Estimates for ideal, clean interfaces

[estimated r²SCAN+rVV10] Cmcm BaPd(010) deposited on Cmcm YSi(010): work of separation = 1.16 J/m²
[estimated r²SCAN+rVV10] P6/mmm YB2(10-11) deposited on Pmmn Cu3Al(001): work of separation = 2.58 J/m²
[estimated r²SCAN+rVV10] Ba(110) on top of fluorite-structured BaF2(110) (remark: this method failed a lab check: a work of adhesion's change between two substrates): work of separation = 0.52 J/m²
[estimated r²SCAN+rVV10] Fd-3m MgCu2(110) deposited on Pnma Ca3AsN(100) (remark: this method failed a lab check: work of separation): work of separation = 2.09 J/m²
[estimated r²SCAN+rVV10] I-42m Cu2CdSnS4(001) on Fd-3m C(100): work of separation = 2.03 J/m²
[estimated r²SCAN+rVV10] P6/mmm ThNi2(10-10) deposited on I41/amd Mo2N(101): work of separation = 5.26 J/m²
[estimated r²SCAN+rVV10] I-4 Ni3P(100) deposited on P4/mmm NbIr(110): work of separation = 4.46 J/m²
[estimated r²SCAN+rVV10] Pm-3m Sc3InN(100) deposited on P-3m1 CaMg2Sb2(10-11) (remark: this method failed a lab check: work of separation): work of separation = 1.32 J/m²